# Machine-learning estimates (not calculations)

Calculations on Ca2PbPtO6 (Fm-3m) with ML-DFT (r2SCAN) yield an E<sub>form</sub> of -1.76 eV atom⁻¹.